Surrogate-model predictions

{"compound": "MoGe2(001) on a TbTe(100) substrate", "method": "estimated r2SCAN+rVV10", "ideal work of separation [J m⁻²]": 1.7}
{"compound": "Ru(0001) on a GdVO4(100) substrate", "method": "estimated r2SCAN+rVV10", "remark": "this method failed a lab check: work of separation", "ideal work of separation [J m⁻²]": 1.2}
{"compound": "Fm-3m ZrC(100) on Pnma P2O5(100)", "method": "estimated r2SCAN+rVV10", "remark": "this method failed a lab check: work of separation", "ideal work of separation [J m⁻²]": 0.4}
{"compound": "HoTl(110) on an AlInN2(100) [wurtzite (11-20)] substrate", "method": "estimated r2SCAN+rVV10", "remark": "this method failed a lab check: work of separation", "ideal work of separation [J m⁻²]": 2.24}
{"compound": "ZrTe(10-11) on a Cr3C2(001) substrate", "method": "estimated r2SCAN+rVV10", "ideal work of separation [J m⁻²]": 3.16}
{"compound": "Ti5Te4(110) on a Sn(100) substrate", "method": "estimated r2SCAN+rVV10", "ideal work of separation [J m⁻²]": 0.59}
{"compound": "Ca4As2O(101) on a Ba2ZnN2(101) substrate", "method": "estimated r2SCAN+rVV10", "ideal work of separation [J m⁻²]": 0.98}
{"compound": "SrO(100) on a Pb2ZrTiO6(110) [perovskite (100)] substrate", "method": "estimated r2SCAN+rVV10", "ideal work of separation [J m⁻²]": 1.14}
{"compound": "Al(111) on a Mo3Ge(111) substrate", "method": "estimated r2SCAN+rVV10", "ideal work of separation [J m⁻²]": 3.84}
{"compound": "P-6m2 TaN(11-20) on I4/mmm Ba2HfS4(001)", "method": "estimated r2SCAN+rVV10", "remark": "this method failed a lab check: work of separation", "ideal work of separation [J m⁻²]": 1.93}
{"compound": "Pb(100) on a Mo2GaC(0001) substrate", "method": "estimated r2SCAN+rVV10", "ideal work of separation [J m⁻²]": 2.75}
{"compound": "CuAlSe2(110) on a tetragonal BaTiO3(110) substrate", "method": "estimated r2SCAN+rVV10", "ideal work of separation [J m⁻²]": 1.41}
{"compound": "body-centered cubic W(110) on a Ti2O(10-10) substrate", "method": "estimated r2SCAN+rVV10", "ideal work of separation [J m⁻²]": 5.34}
{"compound": "AgLaOS(001) on a CuPN2(101) substrate", "method": "estimated r2SCAN+rVV10", "ideal work of separation [J m⁻²]": 2.08}
{"compound": "Fm-3m NaH(100) on I-42d SiO2(100)", "method": "estimated r2SCAN+rVV10", "ideal work of separation [J m⁻²]": 1.32}
{"compound": "BaSnO3(110) on a PrScO3(100) substrate", "method": "estimated r2SCAN+rVV10", "ideal work of separation [J m⁻²]": 3.02}
{"compound": "Pm-3m TiIr3(110) on Fm-3m Ag(110)", "method": "estimated r2SCAN+rVV10", "ideal work of separation [J m⁻²]": 2.87}
{"compound": "LaMg2(111) on a rhombohedral Ga2O3(01-12) substrate", "method": "estimated r2SCAN+rVV10", "remark": "this method failed a lab check: work of separation", "ideal work of separation [J m⁻²]": 2.44}
{"compound": "Ta(110) on a Co2FeAl(100) substrate", "method": "estimated r2SCAN+rVV10", "ideal work of separation [J m⁻²]": 5.61}
{"compound": "Ce(111) on a Na2O(111) substrate", "method": "estimated r2SCAN+rVV10", "remark": "this method failed a lab check: a work of adhesion's change between two substrates", "ideal work of separation [J m⁻²]": 0.98}
{"compound": "TaB2(10-12) on a Na3Sb(0001) substrate", "method": "estimated r2SCAN+rVV10", "remark": "this method failed a lab check: work of separation", "ideal work of separation [J m⁻²]": 1.34}
{"compound": "MoSi2(110) on an OsAl2(101) substrate", "method": "estimated r2SCAN+rVV10", "remark": "this method failed a lab check: work of separation", "ideal work of separation [J m⁻²]": 3.19}
{"compound": "Co2FeAl(100) on a MoSi2(001) substrate", "method": "estimated r2SCAN+rVV10", "ideal work of separation [J m⁻²]": 4.52}
{"compound": "GdTaO4(001) on a B(11-20) substrate", "method": "estimated r2SCAN+rVV10", "ideal work of separation [J m⁻²]": 1.69}
{"compound": "rhombohedral Al2O3(01-12) on a PtS(001) substrate", "method": "estimated r2SCAN+rVV10", "ideal work of separation [J m⁻²]": 0.6}
{"compound": "RbF(100) on a CaHBr(001) substrate", "method": "estimated r2SCAN+rVV10", "ideal work of separation [J m⁻²]": 0.16}
{"compound": "P6/mmm NbB2(0001) on P4/mcc NbTe4(111)", "method": "estimated r2SCAN+rVV10", "ideal work of separation [J m⁻²]": 2.86}
{"compound": "In(101) on a PbF2(111) substrate", "method": "estimated r2SCAN+rVV10", "remark": "this method failed a lab check: a work of adhesion's change between two substrates", "ideal work of separation [J m⁻²]": 0.46}
{"compound": "Ti6Ge5(010) on a Pd3B(001) substrate", "method": "estimated r2SCAN+rVV10", "ideal work of separation [J m⁻²]": 3.25}
{"compound": "β-Co(111) on a W5Si3(100) substrate", "method": "estimated r2SCAN+rVV10", "ideal work of separation [J m⁻²]": 2.95}
{"compound": "PdCoO2(0001) on a WSi2(101) substrate", "method": "estimated r2SCAN+rVV10", "ideal work of separation [J m⁻²]": 5.13}
{"compound": "Al(110) on a ZnSnAs2(100) substrate", "method": "estimated r2SCAN+rVV10", "remark": "this method failed a lab check: work of separation", "ideal work of separation [J m⁻²]": 1.3}